Estimated by a model fitted to DFT

When Nb3Au(111) on top of hexagonal MoTe2(0001) is calculated with ML-predicted r2SCAN+rVV10 (remark: this method failed a lab check: work of separation), the work of separation is 1.41 J/m².